glassy Ta0.79Sc0.11Hf0.1Ox by ML-r2SCAN+rVV10 (remark: a learned potential made the glass) → formation energy -3.16 eV per atom
Si/Si0.09375Ge0.90625 on Si0.625Ge0.375(001) by ML-HSE06 + SOC (remark: this method failed a lab check) → barrier height for electrons going from Si to Si0.09375Ge0.90625 0.58 eV
ScIn3 on AlN(0001) by ML-DFT (r2SCAN) → interfacial energy per unit area (γ_int) 1.41 J/m²
monolayer MoSSe (Se side down) on NbS2 by ML-r2SCAN+rVV10 → work per unit area to rigidly separate the interface 0.36 J/m²
YNi2 (111) (Fd-3m) on ZrGeO4 (001) (I4_1/a) by ML-r2SCAN+rVV10 (remark: this method failed a lab check) → interfacial work of separation 2.70 J/m²
Cs3Pu2Mg2H13 in P3m1 by ML-DFT (r2SCAN) → static dielectric constant κ 10.4
monoclinic NpO2Br in P2_1/m, no. 11 by ML-r2SCAN+rVV10 → ΔE_f -2.80 eV per atom
Ca2Ag4Sn3Au3 in Immm, (012) surface by ML-DFT-PBEsol → work function 4.06 eV